YCuTeS (P21/c) by ML-r2SCAN meta-GGA (remark: without LO-TO splitting) → highest phonon wavenumber at q = 0 (without LO–TO splitting) 299 cm^-1